# Surrogate-model predictions for possibly hypothetical materials (not first-principles results)

ML-r2SCAN gives monoclinic LaTaSe<sub>4</sub> in C2/c, No. 15 a max. polar LO freq. of 284 1/cm. ML-r2SCAN and HSE06 predicts that triclinic Sc<sub>7</sub>TaB<sub>24</sub>O<sub>48</sub> in P1, No. 1 has a max. polar LO freq. of 1675 1/cm. ML-r2SCAN gives Bi5AgS8 in I-4 a max. polar LO freq. of 284 1/cm. ML-r2SCAN predicts that trigonal BaNb<sub>2</sub>O<sub>6</sub> in P-31m, No. 162 has a max. polar LO freq. of 726 1/cm. ML-r2SCAN+rVV10 and r2SCAN gives tetragonal RaIF in P4/nmm, No. 129 a max. polar LO freq. of 292 1/cm. ML-r2SCAN and r2SCAN+rVV10 predicts that Bi4CdS7 in Cm has a max. polar LO freq. of 299 1/cm. ML-r2SCAN+U and HSE06 predicts that monoclinic Bi<sub>2</sub>CoZrO<sub>6</sub> in C2/c, No. 15 has a max. polar LO freq. of 673 1/cm. ML-r2SCAN+U and HSE06 gives cubic Cs<sub>2</sub>HfTe<sub>3</sub>O<sub>12</sub> in Fm-3m, No. 225 a max. polar LO freq. of 842 1/cm. ML-r2SCAN gives monoclinic RbHoW<sub>2</sub>O<sub>8</sub> in C2/c, No. 15 a max. polar LO freq. of 945 1/cm. ML-r2SCAN+rVV10 and r2SCAN predicts that rhombohedral YSc<sub>2</sub>Tl<sub>2</sub>Cu<sub>3</sub>Te<sub>7</sub> in R-3m, No. 166 has a max. polar LO freq. of 244 1/cm. ML-r2SCAN predicts that rhombohedral AgTbSe<sub>2</sub> in R-3m, No. 166 has a max. polar LO freq. of 198 1/cm. ML-r2SCAN gives Sr2Br2TeSeF2 in P4mm a max. polar LO freq. of 372 1/cm. ML-r2SCAN and r2SCAN+rVV10 predicts that monoclinic Hg<sub>2</sub>PCl<sub>2</sub> in C2/m, No. 12 has a max. polar LO freq. of 427 1/cm. ML-r2SCAN gives tetragonal La<sub>5</sub>AgS<sub>8</sub> in I-4, No. 82 a max. polar LO freq. of 305 1/cm. ML-r2SCAN predicts that SrCTeO6 in P-31c has a max. polar LO freq. of 1201 1/cm. ML-r2SCAN predicts that monoclinic ZnCa(BO<sub>3</sub>)F in Cm, No. 8 has a max. polar LO freq. of 1385 1/cm. ML-PBEsol+U gives YK2O4 in C2/c a max. polar LO freq. of 827 1/cm. ML-r2SCAN+U and HSE06 gives monoclinic MnCr<sub>2</sub>SeO<sub>8</sub> in P2<sub>1</sub>/c, No. 14 a max. polar LO freq. of 817 1/cm. ML-r2SCAN gives triclinic LaY<sub>3</sub>Ta<sub>4</sub>O<sub>16</sub> in P-1, No. 2 a max. polar LO freq. of 845 1/cm. ML-r2SCAN predicts that hexagonal BaSi<sub>2</sub>S<sub>2</sub>N<sub>2</sub> in P6<sub>3</sub>/m, No. 176 has a max. polar LO freq. of 968 1/cm. ML-r2SCAN+rVV10 and r2SCAN gives trigonal Sn<sub>2</sub>Sb<sub>2</sub>Se<sub>5</sub> in P-3m1, No. 164 a max. polar LO freq. of 189 1/cm. ML-r2SCAN predicts that MgFe2F8 in P21/c has a max. polar LO freq. of 686 1/cm. ML-r2SCAN predicts that orthorhombic ScNbO<sub>4</sub> in Pnc2, No. 30 has a max. polar LO freq. of 846 1/cm. ML-r2SCAN predicts that BaScP4RhO14 in P-1 has a max. polar LO freq. of 1267 1/cm. ML-r2SCAN+rVV10 and r2SCAN gives rhombohedral InSiSe in R-3m, No. 166 a max. polar LO freq. of 385 1/cm. ML-r2SCAN and HSE06 gives rhombohedral Y<sub>2</sub>MgGeO<sub>6</sub> in R3, No. 146 a max. polar LO freq. of 729 1/cm. ML-r2SCAN+rVV10 and r2SCAN predicts that tetragonal Ba<sub>2</sub>Sr<sub>2</sub>P<sub>2</sub>O in I4/mmm, No. 139 has a max. polar LO freq. of 393 1/cm. ML-r2SCAN and r2SCAN+rVV10 gives CsGaCl3 in P21/c a max. polar LO freq. of 380 1/cm. ML-r2SCAN gives orthorhombic AgSCP in Pnnm, No. 58 a max. polar LO freq. of 1614 1/cm. ML-r2SCAN predicts that hexagonal Nd<sub>3</sub>MnGaS<sub>7</sub> in P6<sub>3</sub>, No. 173 has a max. polar LO freq. of 393 1/cm. ML-r2SCAN gives SrAl2(P2O7)2 in P-31m a max. polar LO freq. of 1279 1/cm. ML-r2SCAN+U and HSE06 gives CuCd3O4 in Pm a max. polar LO freq. of 567 1/cm.